# Machine-learning estimates for possibly hypothetical materials (not calculations)

Q: What does ML-r²SCAN+U and HSE06 give for CeTlF4 (Pnma, No. 62)?
A: The band center of the strongest IR absorption is 201 cm⁻¹.

Q: What does ML-DFT-r2SCAN give for GaLaB2S4O2 (Pm-3m, No. 221)?
A: The band center of the strongest IR absorption is 1364 cm⁻¹.

Q: What does ML-PBEsol+U give for Mo2VTaO8 (I4_1md, No. 109)?
A: The band center of the strongest IR absorption is 446 cm⁻¹.

Task: estimate the ML-DFT-r2SCAN result for Zn3MgLaGeN5 (P-1, No. 2).
Answer: band center of the strongest IR absorption 480 cm⁻¹

Q: What does ML-r²SCAN+U and PBEsol+U give for CoB4MoO10 (P4_2/m, No. 84)?
A: The band center of the strongest IR absorption is 1108 cm⁻¹.

Q: What does ML-DFT-r2SCAN give for SnMgCu2Te2S2 (Pnma, No. 62)?
A: The band center of the strongest IR absorption is 312 cm⁻¹.

Task: estimate the ML-DFT-r2SCAN result for I3Bi(SO4)6 (R3).
Answer: band center of the strongest IR absorption 968 cm⁻¹

Task: estimate the ML-DFT-r2SCAN result for LiLuBr4 (I41/a).
Answer: band center of the strongest IR absorption 262 cm⁻¹

Q: What does ML-r²SCAN and HSE06 give for NaNpO5C (Pmn2_1, No. 31)?
A: The band center of the strongest IR absorption is 1398 cm⁻¹.

Task: estimate the ML-DFT-r2SCAN result for SnGa2MgN4 (I-42m, No. 121).
Answer: band center of the strongest IR absorption 525 cm⁻¹

Q: What does ML-r²SCAN+rVV10 and r²SCAN give for CdCs6Br6Cl2 (P6_3/mmc, No. 194)?
A: The band center of the strongest IR absorption is 135 cm⁻¹.

Q: What does ML-DFT-r2SCAN give for Ga4BaO7 (Pmn2_1, No. 31)?
A: The band center of the strongest IR absorption is 662 cm⁻¹.

Q: What does ML-r²SCAN+U and HSE06 give for MgAl2Sb2P6O24 (R-3, No. 148)?
A: The band center of the strongest IR absorption is 1031 cm⁻¹.

Task: estimate the ML-DFT-r2SCAN result for TaCa2N3 (C2/c, No. 15).
Answer: band center of the strongest IR absorption 577 cm⁻¹

Q: What does ML-DFT-r2SCAN give for HgTeS3 (P2_1, No. 4)?
A: The band center of the strongest IR absorption is 251 cm⁻¹.

Task: estimate the ML-r²SCAN+U and HSE06 result for KPu(CO3)F (P-6c2).
Answer: band center of the strongest IR absorption 1503 cm⁻¹

Task: estimate the ML-r²SCAN+rVV10 and r²SCAN result for Rb6I3BrCl2 (C2/m, No. 12).
Answer: band center of the strongest IR absorption 119 cm⁻¹

Q: What does ML-DFT-r2SCAN give for AlYSiO5 (P-1, No. 2)?
A: The band center of the strongest IR absorption is 830 cm⁻¹.

Task: estimate the ML-DFT-r2SCAN result for In5As3S3 (Pmm2, No. 25).
Answer: band center of the strongest IR absorption 265 cm⁻¹

Q: What does ML-DFT-r2SCAN give for CaS2O7 (P-1, No. 2)?
A: The band center of the strongest IR absorption is 1130 cm⁻¹.

Q: What does ML-r²SCAN+U and HSE06 give for SnMn2NiO6 (P1, No. 1)?
A: The band center of the strongest IR absorption is 482 cm⁻¹.

Task: estimate the ML-DFT-r2SCAN result for BaSrTe2O6 (P2_1, No. 4).
Answer: band center of the strongest IR absorption 671 cm⁻¹

Q: What does ML-DFT-r2SCAN give for Bi4Al3Na3O13 (P2, No. 3)?
A: The band center of the strongest IR absorption is 512 cm⁻¹.

Q: What does ML-DFT-r2SCAN give for K2Al2O9P2 (P-1, No. 2)?
A: The band center of the strongest IR absorption is 1066 cm⁻¹.